formula & symmetry & theory & compressional wave velocity [km s⁻¹] \\
\hline
Y₁₀Sc₅Ag₁₂O₃ & P4/mmm, no. 123 & ML-r2SCAN meta-GGA & 4.47 \\
Ti₂Te₃ & P3̄1c, no. 163 & ML-r2SCAN meta-GGA & 3.93 \\
Os₃Sn₂Al & R3m, no. 160 & ML-r2SCAN meta-GGA & 4.64 \\
TaMn4V3Zn4C4 & R3m & ML-r2SCAN meta-GGA & 6.01 \\
CaAsRhO₆ & P3̄1c, no. 163 & ML-r2SCAN meta-GGA & 6.39 \\
Mg₂CrNbN₄ & P2/m, no. 10 & ML-r2SCAN meta-GGA & 9.05 \\
Mg2GdNbO6 & Pc & ML-r2SCAN meta-GGA & 6.85 \\
YCu₄Si₃ & P4/mmm, no. 123 & ML-r2SCAN meta-GGA & 5.97 \\
Ba2GeAsSb & P21/m & ML-r2SCAN+rVV10 & 2.94 \\
Y9CaSi6 & I4/m & ML-r2SCAN meta-GGA & 5.40 \\
SrCuScSe₃ & Cmcm, no. 63 & ML-r2SCAN meta-GGA & 4.24 \\
Mg₄RhIrAs₂ & P6̄m2, no. 187 & ML-r2SCAN meta-GGA & 5.03 \\
RbPb & I4₁/acd, no. 142 & ML-r2SCAN meta-GGA & 2.07 \\
Ni₃Ga₂Al₃ & Immm, no. 71 & ML-r2SCAN meta-GGA & 6.04 \\
BaMgZn₂Ge₂ & P3̄m1, no. 164 & ML-r2SCAN meta-GGA & 4.13 \\
H₆C₉N₃F₄ & P1̄, no. 2 & ML-r2SCAN meta-GGA & 3.39 \\
B₂Se₃ & R3̄m, no. 166 & ML-r2SCAN+rVV10 & 3.80 \\
CaV₅Re₆Si₄Pd & P4mm, no. 99 & ML-r2SCAN meta-GGA & 5.37 \\
Ba₂Zn₆MnTi₇O₂₄ & Cmm2, no. 35 & ML-r2SCAN+U & 6.68 \\
Al₃Cu₂₁Ni₁₄Ag₈Pt₂ & P3m1, no. 156 & ML-r2SCAN meta-GGA & 4.92 \\
HfZr₂IrCu₂As₃ & Amm2, no. 38 & ML-r2SCAN meta-GGA & 4.90 \\
Zn4TiIn3 & I4/mmm & ML-r2SCAN meta-GGA & 4.00 \\
Ti₂TaW & Fm3̄m, no. 225 & ML-r2SCAN meta-GGA & 4.35 \\
Zr₄Mg₃Co₂ & P2/m, no. 10 & ML-r2SCAN meta-GGA & 4.93 \\